Rough figures, taken from calculations and perturbed at random.

Result for 1L-MoxW1−xTe2 (x = 0.25)/1L-WTeS, approximate r²SCAN+rVV10 with HSE06 band edges level, conduction band lineup (top layer measured from the bottom layer): about 0.9 eV.
For the energy of segregation from the germanium interior to the interface for Se substituting for Ge or Si at the Ge/Si(001) heterointerface (1.69×10¹⁴ atoms/cm²), the approximate hybrid DFT (HSE06) value is -0.1 eV.
System: Fe migration by the interstitial mechanism in YOF (R-3m, rhombohedral, charge +1, unpaired electrons: 3); functional: approximate hybrid DFT (HSE06); migration energy in the (0 0 1) plane: 2.34 eV.
Our approximate DFT (r2SCAN) estimate of the intergranular segregation free energy for P in Al at 800 K is about -0.35 eV.
Evaluating the energy of segregation from the silicon interior to the interface for Ga in place of Ge or Si at the interface of Si0.5Ge0.5 on Si(110) (1.19×10¹⁴ per cm²) (remark: the alloy is an ordered stand-in) with approximate DFT (r2SCAN) gives -0.3 eV.
Checked the approximate DFT (r2SCAN) lowest total energy found for defects 5.31 Å apart minus that of the nearest pair in the +1 charge state for a Zr–Al defect pair (Zr_Y–Al_Y) in cubic yttrium oxide (#206) and got about 0.4 eV.
The table lists the approximate hybrid DFT (HSE06) energy to transfer the dopant from the GaN interior to the interface for As in place of N at the interface of Al0.25Ga0.75N on GaN(0001) (2.85×10¹⁴ per cm²) as about -0.1 eV.
Approximate HSE06+SOC conduction band lineup (second layer measured from the first layer) for the CdxMg1−xSe (x = 0.3125)/Hg0.1875Cd0.8125S0.625Se0.375 heterojunction on a (001) InP substrate: -1.15 eV.
Using approximate hybrid DFT (HSE06), we find that the highest saddle-point energy for solute jumps for diffusion of O-site S via O vacancies in Ga2O3 (gallium oxide) (#12, β-phase, neutral) is about 3.44 eV.
According to approximate DFT (r2SCAN), the work of separation W_sep without relaxation for the crystalline Pd3Ir/HfSiO4 interface (remark: a learned potential made the glass) equals 0.41 J/m².
The approximate DFT (r2SCAN) lowest total energy found for defects 4.33 Å apart minus that of the nearest pair in the +1 charge state for a Ga–Cl defect pair (Ga_Al–Cl_O) in α-alumina is 0.2 eV.
